Neural-network predictions for real and hypothetical materials (not simulated directly):

Calculations on FeV2Ti (F-43m, cubic) with ML-r²SCAN yield an estimated band gap of 0.00 eV.

Calculations on the junction between Hg0.125Zn0.875S0.5625Te0.4375 and In0.1875Al0.8125As0.5625Sb0.4375 (substrate: InP(001)) with ML-HSE06 + spin-orbit coupling (remark: this method failed a lab check) yield an electron barrier from the first layer into the second of 0.43 eV.

With ML-r²SCAN, we obtain for amorphous Cr86Pb14 oxide (remark: a learned potential made the glass) a static dielectric constant of 12.5.

With ML-r2SCAN+rVV10 and HSE06, we obtain for AgTaP2Se6 (P1) an electronic permittivity of 8.4.

With ML-r²SCAN, we obtain for Ti3B4 (Immm) a mean linear thermal expansion at 300 K of 5.5 ppm/K.

With ML-r2SCAN+rVV10, we obtain for a dilute Ga solute in Bi (R-3m) a heat of solution from its element of 0.59 eV.

Calculations on Bi2InZr (P-6, hexagonal) with ML-PBEsol yield an estimated band gap of 0.00 eV.

With ML-r2SCAN+rVV10, we obtain for Bi2FePdO6 (P-1) (temperature: 300) a mean lattice thermal conductivity with one isotope of each element at 300 K by the Boltzmann equation in r2SCAN of 2.36 W/(m K).

Calculations on melt-quenched amorphous Ta2O5-Al2O3-SiO2-TiO2 (molar ratio 26.7:21.5:38.5:13.3) with ML-r²SCAN (remark: a learned potential made the glass) yield a formation energy of -2.99 eV/atom.

Calculations on CaNiO3 (Pn-3) with ML-HSE06 yield an estimated band gap of 1.50 eV.

With ML-r²SCAN, we obtain for Mo3KN4(10-10) (P-3m1, trigonal) a surface energy of 1.44 J/m².

With ML-r2SCAN+rVV10, we obtain for Na(100) on a FeB(110) substrate, lattice match 2 (remark: this method failed a lab check) a work of separation of 1.48 J/m².

Calculations on Fe12Ga3Sr3Si22 (Immm, orthorhombic) with ML-r²SCAN yield a shear modulus of 102 GPa.

Calculations on the cadmium vacancy (V_Cd) in CdAg2SiS2Se2 (C2, monoclinic) (at the defect's most favorable μ limit) with ML-r2SCAN+rVV10 with HSE06 band edges (remark: further charges may be stable) yield a formation energy with Fermi level in mid gap of 0.70 eV.

With ML-RPBE, we obtain for the (110) surface of Nb5Ir4Zn (P4/mmm) an adsorption energy of OOH by RPBE of 2.18 eV.

Calculations on K2CdN4H8(0 1 0) (Cmc2_1, orthorhombic) with ML-r2SCAN+rVV10 yield a surface energy of 0.18 J/m².

Calculations on melt-quenched amorphous WO3/SiO2-doped ZnO (12 mol% WO3 and 5 mol% SiO2) with ML-r2SCAN with HSE06's shift (remark: a learned potential made the glass; this method failed a lab check) yield an estimated Tauc gap of 3.23 eV.

Calculations on barium pyrovanadate (Ba2V2O7) (P-1, triclinic) (for T = 300 K) with ML-r²SCAN yield an isotopically pure lattice thermal conductivity of 1.11 W/(m K).

With ML-r²SCAN, we obtain for the (203) surface of YCoIn4Ga (P4/mmm) a surface energy of 0.93 J/m².

Calculations on ZnC4N2S4O8F12 (P21/c) with ML-r2SCAN+rVV10 yield a hole mass of 14.9 m_e.

Calculations on a film of Al(111) on CaMoO4(112) with ML-r2SCAN+rVV10 (remark: this method failed a lab check) yield a work of separation of 0.80 J/m².

Calculations on Im-3m Ra(100) on Fm-3m MgO(100) with ML-r2SCAN+rVV10 with HSE06 band edges (remark: this method failed a lab check) yield an electron barrier of 2.10 eV.

With ML-r²SCAN, we obtain for Al3C2 (P-3m1, trigonal) a bulk modulus of 152 GPa.

With ML-r²SCAN, we obtain for RuNiBa2Te6(1 1 0) (C2, monoclinic) a work function of 4.22 eV.

Calculations on the (010) surface of AgMgGaS3 (Cm) (from the bulk band edges) with ML-r2SCAN+rVV10 yield an ionization energy of 5.65 eV.

With ML-r²SCAN, we obtain for a (3 1 1)-oriented surface of iron (Fe) (Fd-3m, cubic) an adsorption energy of COOH by r2SCAN of -1.87 eV.

With ML-r2SCAN+rVV10, we obtain for melt-quenched amorphous Ta2O5-SiO2-SrO (molar ratio 43.9:40.3:15.8) (remark: a learned potential made the glass) a Young's modulus of 77 GPa.

With ML-r²SCAN, we obtain for PuNaTlS3 (Cmcm, orthorhombic) an electron effective mass of 7.7 electron masses.

Calculations on Pt3V2Nb2Hf3La8 (P31m, trigonal) with ML-r²SCAN yield a bulk modulus of 59 GPa.

Calculations on the InAs(100)–TiRu interface with ML-r2SCAN with HSE06 band edges (remark: this method failed a lab check) yield an electron barrier of -0.41 eV.

Calculations on InP(110) on a CdSiAs2(110) substrate with ML-r2SCAN+rVV10 (remark: this method failed a lab check) yield a work of separation of 1.45 J/m².

Calculations on TlKGe2Te4(1 2 0) (P2_1/c, monoclinic) with ML-r2SCAN+rVV10 yield a surface energy of 0.28 J/m².